A fitted model's guesses for real and hypothetical materials (not first-principles results):

Y₄In₃Ga₂Re₆Au₁₅ [Pmn2₁] by ML-r2SCAN meta-GGA -> bulk modulus 139 GPa
VCrPdAu [I4̄m2] by ML-r2SCAN meta-GGA -> bulk modulus 146 GPa
Cd₂PCl [I4̄2d] by ML-r2SCAN meta-GGA -> bulk modulus 38.6 GPa
LuNi₅Sn [Pnma] by ML-r2SCAN meta-GGA -> bulk modulus 157 GPa
YMn₆Ge₆ [Cmcm] by ML-r2SCAN meta-GGA -> bulk modulus 99 GPa
ScNi5SnB3 [Pmc21] by ML-r2SCAN meta-GGA -> bulk modulus 192 GPa
Mn₂Ru₄N [P3̄m1] by ML-r2SCAN meta-GGA -> bulk modulus 243 GPa
GeCl₄ [I4/mmm] by ML-r2SCAN meta-GGA -> bulk modulus 8.0 GPa